{"compound": "Sr2Zn6Ga7Ag3Sn", "space_group": "P-6m2", "method": "ML-r²SCAN", "estimated band gap [eV]": 0.00}
{"compound": "Sc2CO(112) slab", "space_group": "I4_1/amd, No. 141", "method": "ML-r2SCAN+rVV10", "surface energy [J/m²]": 1.88}
{"compound": "Al2Zn5Cd2TeAs2Se6(01-1) slab", "space_group": "P-1, No. 2", "method": "an ML model of the study of adsorption in HSE06 (starting from r2SCAN+rVV10's structures)", "adsorption energy of S by HSE06 [eV]": 0.19}
{"compound": "CsAgTiS3", "space_group": "P21/c", "method": "ML-r2SCAN+rVV10", "formation energy [eV per atom]": -1.25}
{"compound": "TiN(001) in contact with wolframite-structured ZnWO4(010)", "method": "ML-r2SCAN+rVV10 with HSE06 band edges", "electron barrier [eV]": 0.16}
{"compound": "Sc5Ge", "space_group": "C2/m, No. 12", "method": "ML-r²SCAN", "shear modulus [GPa]": 40.6}
{"compound": "SrCa2Ga4", "space_group": "Immm, No. 71", "method": "ML-r²SCAN", "shear modulus [GPa]": 27.5}
{"compound": "Li2AgPO4", "space_group": "I-42m, No. 121", "system": "missing Ag atom (v(Ag)), at the defect's most favorable μ limit", "method": "ML-r2SCAN with HSE06 band edges", "remark": "further charges may be stable", "formation energy with Fermi level in mid gap [eV]": -0.16}
{"compound": "DyRhBi", "space_group": "P-62m, No. 189", "method": "ML-MS2", "formation energy [eV per atom]": -0.78}
{"compound": "RbLaCu2B2S6", "space_group": "P1, No. 1", "method": "ML-HSE06", "electronic permittivity": 4.48}
{"compound": "amorphous Sc78Ta22 oxynitride with 17% N", "method": "ML-r2SCAN with HSE06's shift", "remark": "a learned potential made the glass; this method failed a lab check", "estimated Tauc gap [eV]": 3.96}
{"compound": "interface of GaN with InGaN (In content 37.5%) on GaN(0001)", "method": "ML-HSE06 with spin–orbit coupling", "remark": "this method failed a lab check", "electron barrier from the first layer into the second [eV]": -0.96}